Surrogate-model predictions

β-Co(100) covered by body-centered cubic W(100) by surrogate r2SCAN+rVV10 → work of separation (WoS) 4.8 J/m²
LaCuO₃(011̄2) covered by NbIr(100) by surrogate r2SCAN+rVV10 → work of separation (WoS) 6.8 J/m²
TiO₂(101) (P4₂/mnm) covered by PtIn₂(111) by surrogate r2SCAN+rVV10 (remark: this method failed a lab check: work of separation) → work of separation (WoS) 0.7 J/m²
Ru(0001)/NaF(001) by surrogate r2SCAN+rVV10 (remark: this method failed a lab check: a work of adhesion's change between two substrates) → interfacial cleavage energy 0.5 J/m²
CsCl(110) covered by Co₂MnGe(110) by surrogate r2SCAN+rVV10 (remark: this method failed a lab check: work of separation) → work of separation (WoS) 0.7 J/m²
Fm-3m Au(100) on C2/c Pd5B2(100) by surrogate r2SCAN+rVV10 → work of separation (WoS) 2.7 J/m²
La₂BiO₂(103) covered by TiSi₂(001) (Fddd) by surrogate r2SCAN+rVV10 → work of separation (WoS) 1.6 J/m²
CuCrO₂(11̄02) covered by TiPtSn(100) by surrogate r2SCAN+rVV10 → work of separation (WoS) 1.5 J/m²
CaCrO₄(110) covered by WTe₂(001) by surrogate r2SCAN+rVV10 (remark: this method failed a lab check: work of separation) → work of separation (WoS) 0.3 J/m²
Na₂S(111) covered by MgGeP₂(110) by surrogate r2SCAN+rVV10 → work of separation (WoS) 0.4 J/m²
Fd-3m MgCu2(111) on R32 Ni3Se2(01-12) by surrogate r2SCAN+rVV10 → work of separation (WoS) 1.6 J/m²
LaCuO₂(112̄0) covered by NbP(001) by surrogate r2SCAN+rVV10 (remark: this method failed a lab check: work of separation) → work of separation (WoS) 2.4 J/m²
CaWO₄(101) covered by Cu(111) by surrogate r2SCAN+rVV10 (remark: this method failed a lab check: work of separation) → work of separation (WoS) 0.7 J/m²
AgCoO₂(101̄0) covered by HfW₂(100) by surrogate r2SCAN+rVV10 (remark: this method failed a lab check: work of separation) → work of separation (WoS) 3.1 J/m²
Fm-3m Co(110) on R-3m RbHoS2(10-14) by surrogate r2SCAN+rVV10 (remark: this method failed a lab check: work of separation) → work of separation (WoS) 1.4 J/m²
Pm-3m LaCd(110) on P63/mcm Hf5Ge3(10-10) by surrogate r2SCAN+rVV10 → work of separation (WoS) 2.7 J/m²
TiAl(101) covered by ZrN(100) by surrogate r2SCAN+rVV10 → work of separation (WoS) 2.2 J/m²
Dy₂O₃(110) covered by TiRu(110) by surrogate r2SCAN+rVV10 (remark: this method failed a lab check: work of separation) → work of separation (WoS) 2.1 J/m²
I4/m Ta4N5(001) on I41md NbAs(001) by surrogate r2SCAN+rVV10 → work of separation (WoS) 4 J/m²
Zn(0001)/B-terminated HfB₂(0001) by surrogate r2SCAN+rVV10 (remark: this method has passed no lab check, and failed one on pairs that react) → interfacial cleavage energy 2.3 J/m²
W(110)/β-gallia-type Al₂O₃(100) by surrogate r2SCAN+rVV10 (remark: this method failed a lab check: a work of adhesion's change between two substrates) → interfacial cleavage energy 0.8 J/m²
C2/m TaAs2(10-1) on P-3m1 La2O3(0001) by surrogate r2SCAN+rVV10 (remark: this method failed a lab check: work of separation) → work of separation (WoS) 0.6 J/m²
CaZn₂As₂(0001) covered by cubic CuI(111)B by surrogate r2SCAN+rVV10 → work of separation (WoS) 0.5 J/m²
TaNi₃(010) covered by PrHg(111) by surrogate r2SCAN+rVV10 → work of separation (WoS) 3.4 J/m²